Output of a DFT surrogate.

* ZrS [I4<sub>1</sub>md]: ML-r2SCAN C44 99 GPa
* Ca<sub>3</sub>La<sub>3</sub>YTe<sub>8</sub> [R-3m]: ML-r²SCAN+rVV10 C44 33 GPa
* ScZr<sub>2</sub>Cu [I4/mmm]: ML-r2SCAN C44 56 GPa
* SrMgPtIn [Cmc2<sub>1</sub>]: ML-r2SCAN C44 30 GPa
* Mn<sub>3</sub>Zn<sub>2</sub>Sb<sub>3</sub>O<sub>14</sub> [C2/m]: ML-r²SCAN+U C44 69 GPa
* Mg<sub>6</sub>Si<sub>5</sub>Sn [Immm]: ML-r2SCAN C44 26 GPa
* AgCuHgGeS4 [I-4]: ML-r²SCAN+rVV10 C44 29 GPa
* VMn4Ru [Cmmm]: ML-r2SCAN C44 104 GPa
* Mn4Al9 [P63/mmc]: ML-r2SCAN C44 76 GPa
* FeNi<sub>4</sub>V<sub>3</sub> [P4/mmm]: ML-r2SCAN C44 128 GPa
* Hf<sub>2</sub>TiTaN [P4/mmm]: ML-r2SCAN C44 121 GPa
* Cu<sub>2</sub>TiLa [Fm-3m]: ML-r2SCAN C44 28 GPa
* Cs6Fe2O5 [Cm]: ML-r²SCAN+U+rVV10 C44 9 GPa
* La5Ti3Al2 [Amm2]: ML-r2SCAN C44 26 GPa
* BaSr2Ni3F15 [Cm]: ML-r²SCAN+U C44 29 GPa
* Fe<sub>4</sub>Zn<sub>3</sub>In [P4/mmm]: ML-r2SCAN C44 82 GPa